According to ML-r2SCAN+rVV10, a-SrO0.381N0.413 (remark: a learned potential made the glass) has a mean coordination of the cations of 5.0. At the ML-r2SCAN+rVV10 level, a-Mg0.48Si0.47Ca0.05O0.997N0.315 (remark: a learned potential made the glass) shows a mean coordination of the cations of 4.5. At the ML-r2SCAN+rVV10 level, amorphous 61MgO-39HfO2 (mol%) (remark: a learned potential made the glass) shows a mean coordination of the cations of 5.4. At the ML-r2SCAN+rVV10 level, a-Al0.41Si0.27B0.16Ge0.16O0.787N0.619 (remark: a learned potential made the glass) shows a mean coordination of the cations of 4.0. According to ML-r2SCAN+rVV10, amorphous Mo57Al19Ta13Si11 oxide (remark: a learned potential made the glass) has a mean coordination of the cations of 4.9. According to ML-r2SCAN+rVV10, amorphous B59Hf22W19 oxide (remark: a learned potential made the glass) has a mean coordination of the cations of 4.2. According to ML-r2SCAN+rVV10, a-Si0.67Al0.33O0.485N0.9 (remark: a learned potential made the glass) has a mean coordination of the cations of 4.1. According to ML-r2SCAN+rVV10, amorphous Sn83In14Si3 oxide (remark: a learned potential made the glass) has a mean coordination of the cations of 5.8. According to ML-r2SCAN+rVV10, amorphous 70Nb2O5-19Ta2O5-11La2O3 (mol%) (remark: a learned potential made the glass) has a mean coordination of the cations of 5.8. According to ML-r2SCAN+rVV10, amorphous 48.2ZnO-47.1SnO2-4.7Ga2O3 (mol%) (remark: a learned potential made the glass) has a mean coordination of the cations of 5.1. According to ML-r2SCAN+rVV10, amorphous 28.2In2O3-38.5SiO2-33.3SnO2 (mol%) (remark: a learned potential made the glass) has a mean coordination of the cations of 5.2. According to ML-r2SCAN+rVV10, amorphous In80N11Ti9 oxide (remark: a learned potential made the glass) has a mean coordination of the cations of 5.6. According to ML-r2SCAN+rVV10, amorphous Si53Zn37Co10 oxide (remark: a learned potential made the glass) has a mean coordination of the cations of 4.1. At the ML-r2SCAN+rVV10 level, amorphous 67.9HfO2-21.2Nb2O5-10.9ZrO2 (mol%) (remark: a learned potential made the glass) shows a mean coordination of the cations of 6.2. According to ML-r2SCAN+rVV10, amorphous 57.7SiO2-28.2Bi2O3-14.1PbO (mol%) (remark: a learned potential made the glass) has a mean coordination of the cations of 4.7. According to ML-r2SCAN+rVV10, amorphous 76.9Al2O3-8.3B2O3-14.8TiO2 (mol%) (remark: a learned potential made the glass) has a mean coordination of the cations of 4.6. At the ML-r2SCAN+rVV10 level, amorphous 36.4La2O3-23.1Y2O3-34.7TiO2-5.8Sc2O3 (mol%) (remark: a learned potential made the glass) shows a mean coordination of the cations of 6.3. At the ML-r2SCAN+rVV10 level, amorphous 64.1SiO2-21.7TiO2-8.7Al2O3-5.4MgO (mol%) (remark: a learned potential made the glass) shows a mean coordination of the cations of 4.2. According to ML-r2SCAN+rVV10, amorphous 72.2TiO2-18.3Ta2O5-9.5ZrO2 (mol%) (remark: a learned potential made the glass) has a mean coordination of the cations of 5.7. According to ML-r2SCAN+rVV10, amorphous 50Bi2O3-31Al2O3-19Nb2O5 (mol%) (remark: a learned potential made the glass) has a mean coordination of the cations of 5.1. At the ML-r2SCAN+rVV10 level, amorphous 51SiO2-32TiO2-17MgO (mol%) (remark: a learned potential made the glass) shows a mean coordination of the cations of 4.5. At the ML-r2SCAN+rVV10 level, amorphous Zr82Bi18 oxide (remark: a learned potential made the glass) shows a mean coordination of the cations of 6.3. At the ML-r2SCAN+rVV10 level, amorphous 79.4HfO2-17.5ZrO2-3.1Y2O3 (mol%) (remark: a learned potential made the glass) shows a mean coordination of the cations of 6.5. At the ML-r2SCAN+rVV10 level, amorphous 60.1TiO2-21.7P2O5-18.2Sc2O3 (mol%) (remark: a learned potential made the glass) shows a mean coordination of the cations of 5.1.